Properties predicted by machine learning for materials that may not exist (not calculations)

We ran ML-r2SCAN+rVV10 on two-layer BiS (remark: this method failed a lab check) and found that its work of adhesion (W_ad) is 0.358 J m⁻².

We ran ML-r2SCAN+rVV10 on two-layer CoO2N2Te2 (remark: this method failed a lab check) and found that its work of adhesion (W_ad) is 0.314 J m⁻².